| Crystal | Symmetry | Theory | Interband ε2 (0.5 eV) |
|---|---|---|---|
| CoPd2Be15 | P3m1 | ML-DFT (r2SCAN) | 47 |
| Zr4AsCu3 | P6_3/mmc | ML-DFT (r2SCAN) | 71 |
| Ti9Te2Se4S12 | I4/m | ML-r2SCAN+rVV10 | 8 |
| Ti8SbAsC10 | Pm | ML-DFT (r2SCAN) | 36 |
| SrFe2SnPd7Rh | R3m | ML-DFT (r2SCAN) | 68 |
| Ca2MgAu4Al3 | Pmc2_1 | ML-DFT (r2SCAN) | 110 |
| Sc3Pd5Rh10 | Pmm2 | ML-DFT (r2SCAN) | 142 |
| Sm4EuNi3C | Pmmn | ML-DFT (r2SCAN) | 57 |
| Ag2Ga2Al3 | P-1 | ML-DFT (r2SCAN) | 144 |
| As4Pt3Pd | Pmmm | ML-DFT (r2SCAN) | 37 |
| Sr3LaGa3SnAu2 | F-43m | ML-DFT (r2SCAN) | 43 |
| SrLa3Mn12Cd8Au4 | I4/mmm | ML-DFT (r2SCAN) | 70 |
| Zr2InCo2Cu2Au | P-6 | ML-DFT (r2SCAN) | 56 |
| TaAlCuWC2 | R3m | ML-DFT (r2SCAN) | 23 |
| Sn2Ni2Al | C2/m | ML-DFT (r2SCAN) | 44 |
| Ca2FeZn3 | P6_3/mmc | ML-DFT (r2SCAN) | 77 |
| SrPd3O4 | Pm-3n | ML-DFT (r2SCAN) | 17 |
| Ti4PTe5 | C2/m | ML-DFT (r2SCAN) | 32 |
| Ba2Pd3NiSi4 | P-4m2 | ML-DFT (r2SCAN) | 61 |
| Ru3InSb | Cmcm | ML-DFT (r2SCAN) | 46 |
| Y2AgSn2Bi2Pt3 | C2/m | ML-DFT (r2SCAN) | 52 |
| Ca2In12Si7 | P-6 | ML-DFT (r2SCAN) | 92 |
| Ba2FeAgN | P4/mmm | ML-r2SCAN+rVV10 | 24 |
| InGa4Sn3Ir8 | Amm2 | ML-DFT (r2SCAN) | 48 |
| ZrRh2Pd | R-3m | ML-DFT (r2SCAN) | 59 |
| MgCu4P3 | P4/mmm | ML-DFT (r2SCAN) | 19 |
| Sc4SiBiSe2 | P2/m | ML-r2SCAN+rVV10 | 4.3 |
| Sc5HfAs6 | C2/m | ML-DFT (r2SCAN) | 3.6 |
| Co2AsP | P21/m | ML-DFT (r2SCAN) | 26 |
| LaPtNi4 | F-43m | ML-DFT (r2SCAN) | 67 |
| VCrAgPt | P-3m1 | ML-DFT (r2SCAN) | 61 |
| Ba2AlGe2 | Ibam | ML-DFT (r2SCAN) | 16 |